Machine-learning estimates, not calculations

At the estimated HSE06 level, interstitially diffusing Cr with charge +1 in C (Fd-3m) (diamond-cubic) shows a diffusion barrier of 2.05 eV. According to ML-estimated r2SCAN, interstitial B with charge +1 in fluorite CaF2 has a long-range migration barrier of 0.9 eV. According to ML-predicted HSE06, Se_As with a neighbouring V_As [-2] in In0.5Ga0.5As, with In and Ga in alternate (001) planes (the real alloy is mostly random) has a kinetic barrier to long-range diffusion of 2.72 eV. At the ML-estimated HSE06 level, Ni_i [+4] in TiO2 (rutile) shows a migration enthalpy of 1.82 eV. At the ML-predicted r2SCAN level, interstitial Ta atoms [+5] in CdTe (zinc-blende) shows a migration energy of 1.76 eV. According to ML-r2SCAN, Mo atom at an interstitial site carrying total charge +3 in Si2N2O (orthorhombic) has a long-range migration barrier of 0.95 eV. According to ML-HSE06, vacancy-mediated hafnium diffusion in ZrO2 (P42/nmc) (tetragonal, on Zr's site, paired with a vacancy of Zr, charge -4) has a hopping barrier for long-range diffusion of 3.35 eV. According to surrogate r2SCAN, the B_Si–V_Si complex [-2] in Si (diamond-cubic) has a rate-limiting migration barrier of 1.67 eV.